Surrogate-model predictions

| compound | functional | remark | ideal work of separation (W$_{sep}$) [J/m2] |
|---|---|---|---|
| C54-structured TiSi$_2$(010) covered by Fe(110) | surrogate r2SCAN+rVV10 | this method has passed no lab check, and failed one on pairs that react | 4.05 |
| Al3Sc(111) on NbN(001) (rock salt structure) | surrogate r2SCAN+rVV10 | this method has passed no lab check, and failed one on pairs that react | 1.78 |